Surrogate-model predictions

monoclinic HfO2 [P21/c], In on Hf's site next to interstitial Fe by ML-estimated HSE06 -> association energy for neutral defects (energy cost of separating the pair) 3.56 eV
4H-SiC [P63mc], Pt on Si's site next to interstitial O by ML-predicted HSE06 (remark: shallow levels aren't counted) -> ε(1+/0) − E<sub>v</sub> 0.34 eV
α-Al2O3 [R-3c], In on Al's site next to interstitial H by ML-estimated HSE06 -> association energy for neutral defects (energy cost of separating the pair) 0.16 eV